ML-r2SCAN meta-GGA gives monoclinic CsIn5TeS7 in No. 4 a hole effective mass m_h* of 2.6 m_e.
ML-r²SCAN+U predicts that monoclinic KZn(HCO2)3 in No. 15 has a hole effective mass m_h* of 7 m_e.
ML-r²SCAN+rVV10 predicts that Na4CaMg3Ag4Br16 in P-1 has a hole effective mass m_h* of 2.6 m_e.
ML-r²SCAN+rVV10 gives RbOH·3H2O in P21/c a hole effective mass m_h* of 19 m_e.
ML-r²SCAN+rVV10 predicts that LiHgCl3 in Cmc21 has a hole effective mass m_h* of 2.4 m_e.
ML-r2SCAN meta-GGA gives orthorhombic AgScHfSe4 in No. 74 a hole effective mass m_h* of 0.5 m_e.
ML-r²SCAN+rVV10 gives monoclinic C12H14Au2Ti2O2 in No. 15 a hole effective mass m_h* of 2.6 m_e.
ML-r2SCAN meta-GGA gives rhombohedral Li6TlTaO6 in No. 166 a hole effective mass m_h* of 1.8 m_e.
ML-r²SCAN+rVV10 predicts that triclinic C13H13ClB4O in No. 2 has a hole effective mass m_h* of 9 m_e.
ML-r²SCAN+U gives monoclinic SrFe6Bi4O14 in No. 14 a hole effective mass m_h* of 15 m_e.
ML-HSE06 with spin-orbit coupling where it matters, averaged at 300 K gives trigonal RbSrGaF6 in No. 149 a ⟨m_h*⟩ (HSE06) of 22 m_e.
ML-r2SCAN meta-GGA predicts that orthorhombic Ca6InAg3Sb3P3 in No. 62 has a hole effective mass m_h* of 0.28 m_e.